# Approximate values from a learned model (not first-principles results)

Crystal & Symmetry & Theory & ħω_p (intraband, unscreened) [eV] \\
\hline
Hf$_3$CoAl$_3$Ge$_2$ & No. 189 & ML-r²SCAN & 2.88 \\
Sr$_3$La$_2$Zn$_{15}$F$_{10}$ & No. 216 & ML-r²SCAN & 2.13 \\
Y2LuInC & P4/mmm & ML-r²SCAN & 1.21 \\
Zr$_4$RhGa$_{12}$ & No. 229 & ML-r²SCAN & 3.35 \\
Ru$_5$Ir$_3$ & No. 65 & ML-r²SCAN & 8.95 \\
Ca$_3$LaSm$_3$Ga$_{14}$Ag & No. 25 & ML-r²SCAN & 3.39 \\
Ta$_9$B$_{16}$N$_{25}$ & No. 143 & ML-r²SCAN & 2.28 \\
LaSrPt2Al & I-4m2 & ML-r²SCAN & 3.68 \\